Surrogate-model predictions

Crystal  Space group  Case  Method  Remark  Result
elemental silicon (Si)  -  $\mathrm{Sc_{Si}}$-$\mathrm{V_{Si}}$ associate  estimated HSE06 hybrid DFT  shallow levels aren't counted  transition level above valence band (-1/-2) 1.12 eV
aluminium nitride (AlN)  -  $\mathrm{Fe_{Al}}$-$\mathrm{In_{Al}}$ associate  ML-HSE06 hybrid DFT  -  binding energy (positive if they attract) (between neutral defects) 0.01 eV
zinc-blende GaAs  F-43m  B on Ga's site next to S on As's site  ML-HSE06 hybrid DFT  -  binding energy (positive if they attract) (B_Ga(0) + S_As(+1) → B_Ga–S_As(+1)) -0.27 eV
2H-tungsten(IV) selenide  -  $\mathrm{Mo_{W}}$-$\mathrm{Sn_{W}}$ associate  ML-HSE06 hybrid DFT  -  binding energy (positive if they attract) (Fermi level at mid-gap) -0.18 eV
zinc-blende SiGe  -  $\mathrm{As_{Ge}}$-$\mathrm{V_{Ge}}$ associate, atomically ordered alloy  ML-estimated HSE06 hybrid DFT  -  binding energy (positive if they attract) (between neutral defects) 1.12 eV
monoclinic hafnium dioxide  -  $\mathrm{In_{Hf}}$-$\mathrm{La_{Hf}}$ associate  estimated HSE06 hybrid DFT  -  binding energy (positive if they attract) (In_Hf(-1) + La_Hf(-1) → In_Hf–La_Hf(-2)) -0.06 eV
TiO2  I41/amd  Mo migration by the interstitial mechanism, anatase, charge +3  ML-estimated r2SCAN meta-GGA  -  migration barrier 1.51 eV
MgO  Fm-3m  Ag on Mg's site next to Li on Mg's site  estimated HSE06 hybrid DFT  shallow levels aren't counted  transition level above valence band (+1/0) 0.17 eV